A machine-learned model estimated all of the following values to approximate the stated functional; they are not calculations or measurements. Some random noise has been added.

For a substitutional vanadium atom adjacent to a substitutional yttrium atom in Ge (germanium), the association energy for neutral pair from neutral constituents (energy released on pairing) at the ML-DFT-HSE06 level of theory is about 2.71 eV.
The table lists the ML-DFT-HSE06 total vacancy-dopant binding energy for a vacancy with one Ge and two Al on neighbouring lattice sites in diamond cubic Si (remark: all defects neutral) as about 3.2 eV.
Note that the ML-DFT-HSE06 association energy (neutral pair from neutral constituents, positive = bound) for Nb on Ge's site next to S on Ge's site in diamond-cubic Ge (Fd-3m) is 1.68 eV.
The pair binding energy (energy released on pairing) for neutral defects for Ag on Si's site next to interstitial S in diamond cubic Si (Fd-3m), according to ML-DFT-HSE06, is 1.3 eV.
